{"formula": "ordered Rb2BeSi0.75Ge0.25O4", "sg": "P-1", "xc": "ML-DFT (r2SCAN)", "remark": "without LO-TO splitting", "highest Γ-point phonon frequency [cm⁻¹]": 1080}